ML estimates (not simulated directly):

K12Tl18Po5O30 (Cm) by ML-r2SCAN + SOC => spin splitting of the conduction band 18.5 meV
Li2Se (Fm-3m) by ML-r2SCAN + SOC => spin splitting of the conduction band 0.0 meV